Surrogate-model predictions

Within ML-r²SCAN+rVV10, Zr5Te6(10-11) (P-3m1) on top of NdSe(100) (Fm-3m) is found to have a work of separation of 0.68 J/m². Os(0001) (P63/mmc) on top of W2C(101) (Pbcn) was studied in ML-r²SCAN+rVV10, where its work of separation equals 4.92 J/m².